Estimated by a model fitted to DFT

Task: estimate the ML-estimated HSE result for Br migration by the interstitial mechanism in GeO2 (P42/mnm) (rutile, charge -1).
Answer: migration barrier 0.51 eV

Q: What does ML-r²SCAN give for Sr migration by the interstitial mechanism in C (Fd-3m) (diamond-cubic, charge +2)?
A: The migration barrier is 2.71 eV.

Task: estimate the ML-predicted r²SCAN result for migration of the tungsten interstitial in corundum Al2O3 (net charge +4).
Answer: migration barrier 3.68 eV

Task: estimate the estimated HSE result for B migration by the vacancy mechanism in Si (Fd-3m) (diamond-cubic, on Si's site, paired with a vacancy of Si, charge -2).
Answer: migration barrier 1.74 eV

Task: estimate the ML-r²SCAN result for vacancy-mediated phosphorus diffusion on the nitrogen sublattice in wurtzite AlN (triply positive).
Answer: migration barrier 3.07 eV

Q: What does surrogate r²SCAN give for vacancy-mediated calcium diffusion on the yttrium sublattice in rhombohedral YOF (net charge -4)?
A: The migration barrier is 2.87 eV.

Task: estimate the ML-predicted r²SCAN result for migration of the iron interstitial in 4H-SiC (singly positive).
Answer: migration barrier 2.35 eV

Q: What does ML-estimated r²SCAN give for vacancy-mediated phosphorus diffusion on the nitrogen sublattice in wurtzite GaN (triply positive)?
A: The migration barrier is 3.1 eV.

Task: estimate the surrogate HSE result for migration of the nitrogen interstitial in wurtzite BeO (singly positive).
Answer: migration barrier 2.31 eV

Q: What does ML-HSE give for migration of the tantalum interstitial in hexagonal La2O3 (doubly positive)?
A: The migration barrier is 1.67 eV.

Q: What does ML-HSE give for vacancy-mediated nitrogen diffusion on the arsenic sublattice in zinc-blende AlAs (singly positive)?
A: The migration barrier is 2.69 eV.

Task: estimate the ML-estimated HSE result for migration of the manganese interstitial in ordered crystalline InGaZnO4 (net charge 0).
Answer: migration barrier 0.45 eV

Q: What does surrogate HSE give for migration of the tin interstitial in rutile TiO2 (doubly positive)?
A: The migration barrier is 1.43 eV.

Task: estimate the estimated HSE result for migration of the nitrogen interstitial in rhombohedral LaAlO3 (triply positive).
Answer: migration barrier 1.21 eV

Task: estimate the surrogate r²SCAN result for vacancy-mediated hydrogen diffusion on the zirconium sublattice in rock-salt ZrN.
Answer: migration barrier 2.29 eV

Task: estimate the ML-estimated r²SCAN result for vacancy-mediated zinc diffusion on the zirconium sublattice in monoclinic ZrO2 (net charge -6).
Answer: migration barrier 2.04 eV

Q: What does estimated r²SCAN give for migration of the antimony interstitial in β-Si3N4 (singly negative)?
A: The migration barrier is 0.32 eV.

Q: What does ML-estimated HSE give for vacancy-mediated cadmium diffusion on the yttrium sublattice in bixbyite Y2O3 (net charge -4)?
A: The migration barrier is 2.41 eV.

Q: What does estimated HSE give for P migration by the vacancy mechanism in HfSiO4 (I41/amd) (zircon-type, on O's site, paired with a vacancy of O, charge -1)?
A: The migration barrier is 4.06 eV.

Q: What does ML-estimated r²SCAN give for vacancy-mediated gallium diffusion on the rhodium sublattice in fcc Rh?
A: The migration barrier is 1.71 eV.

Task: estimate the ML-HSE result for Ga migration by the interstitial mechanism in ZrSiO4 (I41/amd) (zircon-type, charge +3).
Answer: migration barrier 0.35 eV

Task: estimate the surrogate r²SCAN result for Co migration by the interstitial mechanism in ZnTe (F-43m) (zinc-blende, charge +1).
Answer: migration barrier 0.46 eV

Task: estimate the ML-r²SCAN result for migration of the vanadium interstitial in cuprite Cu2O (triply positive).
Answer: migration barrier 0.83 eV

Task: estimate the ML-estimated r²SCAN result for Fe migration by the vacancy mechanism in HfO2 (P21/c) (monoclinic, on Hf's site, paired with a vacancy of Hf, charge 0).
Answer: migration barrier 3.25 eV